Crystal	Symmetry	Functional	Poisson coefficient
orthorhombic Cu$_{16}$LuLa$_{15}$O$_{48}$	Pmmn, No. 59	ML-r2SCAN+U	0.296
orthorhombic PdCu$_5$	Cmmm, No. 65	ML-r2SCAN	0.349
Hf3Mn2Au	P4/mmm	ML-r2SCAN	0.315
monoclinic AgLiBa$_{10}$P$_2$	P2$_1$/m, No. 11	ML-r2SCAN	0.290
tetragonal BiGaCu$_2$Te$_4$	I$\bar{4}$2m, No. 121	ML-r2SCAN+rVV10	0.407
monoclinic YAgO$_2$	P2$_1$/c, No. 14	ML-r2SCAN	0.366
triclinic In$_4$Mg$_5$Li	P$\bar{1}$, No. 2	ML-r2SCAN	0.322
RbCrBr3	C2/c	ML-r2SCAN+U+rVV10	0.332
MgNb13In3Te4P4	P1	ML-r2SCAN	0.274
tetragonal Ba$_6$P$_3$IrOsRu$_2$Pt$_2$	P$\bar{4}$2m, No. 111	ML-r2SCAN	0.309
Ba2Zn3Ga4Ge	P-4m2	ML-r2SCAN	0.260
orthorhombic MgCa$_3$O$_4$	Cmmm, No. 65	ML-r2SCAN	0.222